## orthorhombic Li2In3Si2As (Imm2)
ML-r2SCAN meta-GGA results
clamped-ion dielectric permittivity ε(∞): 14.4

## a-SiO2/(Y,Zr)O_x/a-HfO2 (Y:Zr = 50:50 in the interlayer)
ML-r2SCAN meta-GGA results
remark: a learned potential made the glass; this method failed a lab check; the HfO2 is largely crystalline
threshold voltage shift ΔV_th: -0.230 V

## monoclinic Ca5ZnO6 (C2/m), O self-interstitial (O_i), in the growth limit that most favours this defect
ML-r2SCAN with HSE06 band edges results
remark: further charges may be stable
defect formation enthalpy with the Fermi energy at midgap: 1.74 eV

## tetragonal Ni4Se (P-421c)
ML-r2SCAN meta-GGA results
direction-averaged coefficient of linear thermal expansion (CLTE) at room temperature: 14.8 ppm/°C